Estimated by a model fitted to DFT

I4mm Pb2ZrTiO6(110) [perovskite (100)] on F-43m ZnTe(110) was studied in ML-r²SCAN+rVV10, where its work of separation (WoS) equals 0.53 J/m^2.
P6₂22 NbGe₂ (10-11) grown on P-62m CaAgAs (10-10) was studied in ML-r²SCAN+rVV10 (remark: this method failed a lab check: work of separation), where its work of separation (WoS) equals 1.81 J/m^2.
Within ML-r²SCAN+rVV10, Pm-3m TmAu (100) grown on Im-3m Fe (111) is found to have a work of separation (WoS) of 3.56 J/m^2.
Cmcm LaRh(010) on P6322 Ni3N(0001) was studied in ML-r²SCAN+rVV10, where its work of separation (WoS) equals 2.88 J/m^2.
P2₁2₁2 Pd₇Se₄ (100) grown on Pnma CaTiO₃ (010) was studied in ML-r²SCAN+rVV10 (remark: this method failed a lab check: work of separation), where its work of separation (WoS) equals 1.05 J/m^2.
P6/mmm ScB2(0001) on Pm-3m NdCd(100) was studied in ML-r²SCAN+rVV10, where its work of separation (WoS) equals 4.05 J/m^2.
Within ML-r²SCAN+rVV10, P6₂22 TaGe₂ (10-10) grown on R3m GeTe (11-20) (remark: this method failed a lab check: work of separation) is found to have a work of separation (WoS) of 1.66 J/m^2.
Cmcm CaTi₂O₄ (001) grown on R-3m Al₄C₃ (0001) was studied in ML-r²SCAN+rVV10 (remark: this method failed a lab check: work of separation), where its work of separation (WoS) equals 1.62 J/m^2.
Within ML-r²SCAN+rVV10, Fm-3m Co (110) grown on R-3m NaInSe₂ (10-14) (remark: this method failed a lab check: work of separation) is found to have a work of separation (WoS) of 1.68 J/m^2.
Within ML-r²SCAN+rVV10, P6₃/mmc Ti₂AlC (0001) grown on Pm-3m YbPd (111) is found to have a work of separation (WoS) of 3.56 J/m^2.
Within ML-r²SCAN+rVV10, Cd (0001) on top of Sn-terminated CaSnO₃ (010) (orthorhombic perovskite structure) (remark: this method failed a lab check: a work of adhesion's change between two substrates) is found to have an interfacial cleavage energy of 1 J/m^2.
P63/mmc CrSb(10-10) on Cmcm HfSi2(021) was studied in ML-r²SCAN+rVV10, where its work of separation (WoS) equals 1.98 J/m^2.
P-62m Pt₂Ge (10-10) grown on Pnma Ni₂Si (100) was studied in ML-r²SCAN+rVV10, where its work of separation (WoS) equals 3.98 J/m^2.
Within ML-r²SCAN+rVV10, I4/mcm TiSb₂ (110) grown on I4₁/amd LuPO₄ (110) (remark: this method failed a lab check: work of separation) is found to have a work of separation (WoS) of 1.14 J/m^2.
P6₃/mmc Ho (10-11) grown on Im-3m W (110) was studied in ML-r²SCAN+rVV10, where its work of separation (WoS) equals 3.58 J/m^2.
R-3m PdCoO2(01-15) on I222 Ag2BaSnS4(001) was studied in ML-r²SCAN+rVV10 (remark: this method failed a lab check: work of separation), where its work of separation (WoS) equals 1.34 J/m^2.